## InGaP2 covered by a-Si0.8Mg0.2Te1.8
ML-r2SCAN with hybrid band edges results
remark: a learned potential made the glass; this method failed a lab check
conduction band lineup (Si0.8Mg0.2Te1.8 measured from InGaP2): 1.2 eV

## GaAs covered by a-Sr0.7Ga0.3O1.15
ML-r2SCAN with hybrid band edges results
remark: a learned potential made the glass; this method failed a lab check
conduction band lineup (Sr0.7Ga0.3O1.15 measured from GaAs): 1.2 eV

## InSb covered by a-Al2Mg2O5
ML-r2SCAN with hybrid band edges results
remark: a learned potential made the glass; this method failed a lab check
conduction band lineup (Al2Mg2O5 measured from InSb): 3.2 eV

## GaN covered by a-Lu0.7Ge0.3O1.65
ML-r2SCAN with hybrid band edges results
remark: a learned potential made the glass; this method failed a lab check
conduction band lineup (Lu0.7Ge0.3O1.65 measured from GaN): 1.4 eV

## 1L WS2 covered by a-CaZrO3
ML-r2SCAN with hybrid band edges results
remark: a learned potential made the glass; this method failed a lab check
conduction band lineup (CaZrO3 measured from WS2): 2.9 eV

## Si covered by a-Ge0.8Al0.2O1.9
ML-r2SCAN with hybrid band edges, after melting in r2SCAN results
remark: this method failed a lab check
conduction band lineup (Ge0.8Al0.2O1.9 measured from Si): 0.7 eV

## SiGe3 covered by a-La0.9Ca0.1O1.45
ML-r2SCAN with hybrid band edges results
remark: a learned potential made the glass; this method failed a lab check
conduction band lineup (La0.9Ca0.1O1.45 measured from SiGe3): 2.4 eV

## GaAs covered by a-Si0.8P0.2O1.9
ML-r2SCAN with hybrid band edges results
remark: a learned potential made the glass; this method failed a lab check
conduction band lineup (Si0.8P0.2O1.9 measured from GaAs): 3.9 eV

## 4H-SiC covered by a-Al0.8B0.2O0.33N0.78
ML-r2SCAN with hybrid band edges results
remark: a learned potential made the glass; this method failed a lab check
conduction band lineup (Al0.8B0.2O0.33N0.78 measured from 4H-SiC): 0.7 eV

## 1L WS2 covered by a-Hf0.6Zr0.4O2
ML-r2SCAN with hybrid band edges results
remark: a learned potential made the glass; this method failed a lab check
conduction band lineup (Hf0.6Zr0.4O2 measured from WS2): 1.7 eV

## 4H-SiC covered by a-Dy0.6In0.4O1.5
ML-r2SCAN with hybrid band edges results
remark: a learned potential made the glass; this method failed a lab check; 4f levels left out
conduction band lineup (Dy0.6In0.4O1.5 measured from 4H-SiC): -1.2 eV

## GaAs covered by a-Si0.6Ti0.4O2
ML-r2SCAN with hybrid band edges results
remark: a learned potential made the glass; this method failed a lab check
conduction band lineup (Si0.6Ti0.4O2 measured from GaAs): 1.7 eV